Values estimated by a neural network for real and hypothetical materials (not calculations).

ML-r2SCAN+rVV10 with HSE06 band edges run on Sr3P4 (space group Fdd2), Se on P's site (remark: further charges may be stable) finished: transition level above valence band (+1/0) = 0.6 eV
ML-HSE06 run on In2TeO6 (space group #150), cobalt dopant on an indium site (Co_In) (remark: further charges may be stable) finished: transition level above valence band (+1/0) = 0.6 eV